{"formula": "In2CdCu2Se5", "sg": "#20", "case": "(111) facet", "xc": "ML-r2SCAN", "surface energy γ [J/m2]": 0.44}
{"formula": "V3HfS6", "sg": "#182", "xc": "ML-r2SCAN", "ħω_p [eV]": 0.50}
{"formula": "AgNbO3/LaScO3 on BaZrO3(001)", "xc": "an ML model of a dielectric-dependent hybrid with spin–orbit coupling", "remark": "this method failed a lab check", "CBO (LaScO3 − AgNbO3) [eV]": 2.95}
{"formula": "a-Si0.7Y0.17Al0.13O1.023N0.551", "xc": "ML-r2SCAN+rVV10", "remark": "a learned potential made the glass", "formation energy per atom (E_form) [eV/atom]": -2.43}